compound & theory & free energy of segregation to grain boundaries [eV] \\
\hline
I in Ni at 500 K & ML-r²SCAN & -1.34 \\
Ti in Cu at 450 K & ML-r²SCAN & -0.46 \\
Au solute in Pt at 850 K & ML-r²SCAN & -0.14 \\
O solute in Al at 500 K & ML-r²SCAN & -0.34 \\
Co solute in Ti at 550 K & ML-r²SCAN & -0.66 \\
Ba in Pd at 750 K & ML-r²SCAN & -1.40 \\
Ga solute in Cu at 700 K & ML-r²SCAN & -0.22 \\
Mo solute in Pd at 400 K & ML-r²SCAN & -0.19 \\
Tc solute in Ag at 600 K & ML-r²SCAN & -0.04 \\
I in Au at 650 K & ML-r²SCAN & -0.68 \\
K solute in Pt at 500 K & ML-r²SCAN & -1.33 \\
H solute in Cu at 900 K & ML-r²SCAN & -0.19 \\
K in Pd at 800 K & ML-r²SCAN & -0.92 \\
Pd solute in W at 750 K & ML-r²SCAN & -1.48 \\
Zr solute in Al at 650 K & ML-r²SCAN & -0.43 \\